Calculated results with some random noise added

| crystal | space group | system | method | remark | result |
|---|---|---|---|---|---|
| sinoite (disilicon dinitride oxide) | - | C-H pair (C_N–H_i) | approximate HSE | - | binding energy (neutral pair from neutral constituents, positive if bound) 4.46 eV |
| GaAs (gallium(III) arsenide) | - | Mg-Se pair (MgGa–SeAs) | approximate HSE | - | binding energy (Mg_Ga[1-] + Se_As[1+] -> (Mg_Ga–Se_As)[0], positive if bound) 1.06 eV |
| bixbyite indium(III) oxide | Ia-3, #206 | Ga-W pair (GaIn–WIn) | approximate HSE | - | binding energy (Ga_In[0] + W_In[3+] -> (Ga_In–W_In)[3+], positive if bound) 0.21 eV |
| MgO (magnesia) | - | vacancy-vacancy pair (VO–VO) | approximate HSE | - | binding energy (neutral pair from neutral constituents, positive if bound) 0.33 eV |
| α-aluminum oxide | R-3c, #167 | C-Hf pair (CO–HfAl) | approximate HSE | C_O–Hf_Al(+7) may not be converged; the host may rearrange around C_O–Hf_Al(+7); C_O(+6) may not be converged | binding energy (C_O[6+] + Hf_Al[1+] -> (C_O–Hf_Al)[7+], positive if bound) -1.83 eV |
| monoclinic zirconium dioxide | P21/c, #14 | Ti-O pair (Ti_Zr–O_i) | approximate HSE | the host may rearrange around Ti_Zr–O_i(-3) | binding energy (Ti_Zr[1-] + O_i[2-] -> (Ti_Zr–O_i)[3-], positive if bound) -0.03 eV |
| Si (silicon) | - | Au-C pair (Au_Si–C_i) | approximate HSE | Au_Si–C_i(+1) can rearrange into a lower defect; Au_Si–C_i can rearrange into a lower defect | binding energy (Au_Si[0] + C_i[1+] -> (Au_Si–C_i)[1+], positive if bound) 1.12 eV |
| molybdenite (molybdenum disulphide) | P63/mmc, #194 | C-vacancy pair (CS–VMo) | approximate HSE | C_S–v_Mo(-2) can rearrange into a lower defect; C_S–v_Mo can rearrange into a lower defect | binding energy (C_S[1-] + V_Mo[1-] -> (C_S–V_Mo)[2-], positive if bound) 1.48 eV |